Surrogate-model predictions for real and hypothetical materials (not simulated directly).

Q: What does ML-HSE06 + spin-orbit coupling give for GaAs/In0.875Al0.125As0.3125P0.6875 grown on InP(001) (remark: this method failed a lab check)?
A: The Ec(In0.875Al0.125As0.3125P0.6875) - Ec(GaAs) is 0.10 eV.

Q: What does ML-HSE06 + spin-orbit coupling give for InxAl1−xAs (x = 0.25)/In0.125Al0.125Ga0.75As0.875Sb0.125 grown on GaAs(110) (remark: this method failed a lab check)?
A: The Ec(In0.125Al0.125Ga0.75As0.875Sb0.125) - Ec(In0.25Al0.75As) is -0.07 eV.

Q: What does ML-HSE06 + spin-orbit coupling give for InxGa1−xAs (x = 0.6875)/AlAs1−xPx (x = 0.25) grown on In0.3125Al0.6875P(001) (remark: this method failed a lab check)?
A: The Ec(AlAs0.75P0.25) - Ec(In0.6875Ga0.3125As) is 0.46 eV.

Q: What does ML-HSE06 + spin-orbit coupling give for InAs1−xPx (x = 0.5625)/InxAl1−xAs (x = 0.75) grown on GaAs(110) (remark: this method failed a lab check)?
A: The Ec(In0.75Al0.25As) - Ec(InAs0.4375P0.5625) is 0.09 eV.

Task: estimate the ML-HSE06 + spin-orbit coupling result for GaAs1−xSbx (x = 0.5)/In0.3125Al0.5Ga0.1875As grown on InP(001) (remark: this method failed a lab check).
Answer: Ec(In0.3125Al0.5Ga0.1875As) - Ec(GaAs0.5Sb0.5) 0.05 eV

Task: estimate the ML-HSE06 + spin-orbit coupling result for Ge/InAs1−xPx (x = 0.6875) grown on GaAs(110) (remark: this method failed a lab check).
Answer: Ec(InAs0.3125P0.6875) - Ec(Ge) -0.17 eV

Task: estimate the ML-HSE06 + spin-orbit coupling result for Al0.375Ga0.625Sb/In0.0625Al0.6875Ga0.25As0.1875Sb0.8125 on InP(110) (remark: this method failed a lab check).
Answer: Ec(In0.0625Al0.6875Ga0.25As0.1875Sb0.8125) - Ec(Al0.375Ga0.625Sb) 0.04 eV

Task: estimate the ML-HSE06 + spin-orbit coupling result for AlAs/In0.125Ga0.875As0.8125Sb0.1875 grown on InP(001) (remark: this method failed a lab check).
Answer: Ec(In0.125Ga0.875As0.8125Sb0.1875) - Ec(AlAs) -0.42 eV

Task: estimate the ML-HSE06 + spin-orbit coupling result for InxGa1−xAs (x = 0.8125)/InxAl1−xSb (x = 0.1875) grown on In0.375Al0.625As(001) (remark: this method failed a lab check).
Answer: Ec(In0.1875Al0.8125Sb) - Ec(In0.8125Ga0.1875As) 0.87 eV

Task: estimate the ML-HSE06 + spin-orbit coupling result for GaSb/ZnxMg1−xSe (x = 0.5625) grown on InP(001) (remark: this method failed a lab check).
Answer: Ec(Zn0.5625Mg0.4375Se) - Ec(GaSb) -0.15 eV

Q: What does ML-HSE06 + spin-orbit coupling give for GaAs1−xSbx (x = 0.4375)/InxAl1−xAs (x = 0.4375) grown on GaAs0.8125Sb0.1875(001) (remark: this method failed a lab check)?
A: The Ec(In0.4375Al0.5625As) - Ec(GaAs0.5625Sb0.4375) is 0.08 eV.

Task: estimate the ML-HSE06 + spin-orbit coupling result for AlxGa1−xP (x = 0.6875)/HgxMg1−xSe (x = 0.0625) grown on GaAs0.34P0.66(110) (remark: this method failed a lab check).
Answer: Ec(Hg0.0625Mg0.9375Se) - Ec(Al0.6875Ga0.3125P) -0.12 eV

Q: What does ML-HSE06 + spin-orbit coupling give for ZnxCd1−xSe (x = 0.6875)/AlP grown on GaAs(001) (remark: this method failed a lab check)?
A: The Ec(AlP) - Ec(Zn0.6875Cd0.3125Se) is 0.00 eV.

Task: estimate the ML-HSE06 + spin-orbit coupling result for GaAs/InxAl1−xP (x = 0.375) grown on InP(001) (remark: this method failed a lab check).
Answer: Ec(In0.375Al0.625P) - Ec(GaAs) 0.31 eV

Task: estimate the ML-HSE06 + spin-orbit coupling result for ZnSe/Si1−xSnx (x = 0.0625) grown on Si0.1875Ge0.8125(001) (remark: this method failed a lab check).
Answer: Ec(Si0.9375Sn0.0625) - Ec(ZnSe) -0.47 eV

Task: estimate the ML-HSE06 + spin-orbit coupling result for AlSb/InxGa1−xAs (x = 0.875) grown on AlSb(110) (remark: this method failed a lab check).
Answer: Ec(In0.875Ga0.125As) - Ec(AlSb) -1.58 eV

Q: What does ML-HSE06 + spin-orbit coupling give for In0.375Ga0.625As/In0.4375Ga0.5625P on In0.4375Al0.5625As0.5P0.5(001) (remark: this method failed a lab check)?
A: The Ec(In0.4375Ga0.5625P) - Ec(In0.375Ga0.625As) is 0.52 eV.

Q: What does ML-HSE06 + spin-orbit coupling give for Zn0.625Cd0.375S0.625Se0.375/Si1−xGex (x = 0.25) grown on Si0.9375Ge0.0625(001) (remark: this method failed a lab check)?
A: The Ec(Si0.75Ge0.25) - Ec(Zn0.625Cd0.375S0.625Se0.375) is 0.05 eV.

Task: estimate the ML-HSE06 + spin-orbit coupling result for InxGa1−xP (x = 0.4375)/Al0.25Ga0.75As0.6875P0.3125 grown on In0.25Ga0.75As(001) (remark: this method failed a lab check).
Answer: Ec(Al0.25Ga0.75As0.6875P0.3125) - Ec(In0.4375Ga0.5625P) 0.08 eV

Q: What does ML-HSE06 + spin-orbit coupling give for GaAs0.4375Sb0.5625/Al0.375Ga0.625As0.3125Sb0.6875 on InP(001) (remark: this method failed a lab check)?
A: The Ec(Al0.375Ga0.625As0.3125Sb0.6875) - Ec(GaAs0.4375Sb0.5625) is 0.43 eV.

Task: estimate the ML-HSE06 + spin-orbit coupling result for GaAs/In0.1875Ga0.8125As0.5Sb0.5 grown on InP(001) (remark: this method failed a lab check).
Answer: Ec(In0.1875Ga0.8125As0.5Sb0.5) - Ec(GaAs) 0.16 eV

Task: estimate the ML-HSE06 + spin-orbit coupling result for Hg0.125Cd0.125Mg0.75Te/CdTe grown on Zn0.375Cd0.625Te(001) (remark: this method failed a lab check).
Answer: Ec(CdTe) - Ec(Hg0.125Cd0.125Mg0.75Te) -0.47 eV

Q: What does ML-HSE06 + spin-orbit coupling give for InxAl1−xSb (x = 0.875)/In0.1875Al0.3125Ga0.5Sb grown on AlSb(110) (remark: this method failed a lab check)?
A: The Ec(In0.1875Al0.3125Ga0.5Sb) - Ec(In0.875Al0.125Sb) is 0.19 eV.

Task: estimate the ML-HSE06 + spin-orbit coupling result for Al0.375Ga0.625P0.5Sb0.5/In0.5625Al0.0625Ga0.375As on In0.625Al0.375As(001) (remark: this method failed a lab check).
Answer: Ec(In0.5625Al0.0625Ga0.375As) - Ec(Al0.375Ga0.625P0.5Sb0.5) -0.73 eV

Q: What does ML-HSE06 + spin-orbit coupling give for InxGa1−xSb (x = 0.1875)/In0.1875Al0.8125As0.6875Sb0.3125 grown on InP(001) (remark: this method failed a lab check)?
A: The Ec(In0.1875Al0.8125As0.6875Sb0.3125) - Ec(In0.1875Ga0.8125Sb) is 0.17 eV.

Q: What does ML-HSE06 + spin-orbit coupling give for ZnS0.25Se0.4375Te0.3125/AlAs grown on GaAs(110) (remark: this method failed a lab check)?
A: The Ec(AlAs) - Ec(ZnS0.25Se0.4375Te0.3125) is 0.08 eV.

Q: What does ML-HSE06 + spin-orbit coupling give for In0.3125Ga0.6875As0.1875Sb0.8125/GaSb grown on Al0.125Ga0.875Sb(001) (remark: this method failed a lab check)?
A: The Ec(GaSb) - Ec(In0.3125Ga0.6875As0.1875Sb0.8125) is 0.31 eV.

Q: What does ML-HSE06 + spin-orbit coupling give for InxGa1−xSb (x = 0.5)/Al0.625Ga0.375As0.4375Sb0.5625 grown on InP(001) (remark: this method failed a lab check)?
A: The Ec(Al0.625Ga0.375As0.4375Sb0.5625) - Ec(In0.5Ga0.5Sb) is 0.43 eV.

Task: estimate the ML-HSE06 + spin-orbit coupling result for GaN/InxGa1−xN (x = 0.375) grown on In0.125Al0.875N(10−10) (remark: this method failed a lab check).
Answer: Ec(In0.375Ga0.625N) - Ec(GaN) -0.91 eV

Task: estimate the ML-HSE06 + spin-orbit coupling result for Al0.5625Ga0.4375As/Ge on GaAs(001) (remark: this method failed a lab check).
Answer: Ec(Ge) - Ec(Al0.5625Ga0.4375As) -0.26 eV

Task: estimate the ML-HSE06 + spin-orbit coupling result for Cd0.875Mg0.125S0.75Te0.25/InAs1−xPx (x = 0.0625) grown on InP(001) (remark: this method failed a lab check).
Answer: Ec(InAs0.9375P0.0625) - Ec(Cd0.875Mg0.125S0.75Te0.25) -0.38 eV

Task: estimate the ML-HSE06 + spin-orbit coupling result for InxGa1−xSb (x = 0.4375)/AlSb grown on In0.375Al0.625Sb(001) (remark: this method failed a lab check).
Answer: Ec(AlSb) - Ec(In0.4375Ga0.5625Sb) 0.68 eV